Within ML-PBEsol, Ti2CoNiIr2Al2 [Cm] is found to have a shear elastic modulus of 82 GPa. Within ML-r2SCAN, the (010) surface of Ca3P4 [Fdd2] is found to have an ionization energy of 3.68 eV. Within ML-r2SCAN+rVV10, a ZrInCuSe2S(011) slab [Pnma] (from the bulk band edges) is found to have an ionization energy of 4.80 eV. Within ML-r2SCAN, Ga2ZnS2Se2 [C2] is found to have an electronic part of the relative permittivity at the r²SCAN level of 6.13.